Surrogate-model predictions

Calculations on a film of monoclinic HfS3(001) on cubic NaBr(110) with ML-estimated r²SCAN+rVV10 yield a work of separation of 0.2 J/m².
With ML-estimated r²SCAN+rVV10, we obtain for a film of hexagonal Ti(10-11) on orthorhombic Nb3B4(001) a work of separation of 4.78 J/m².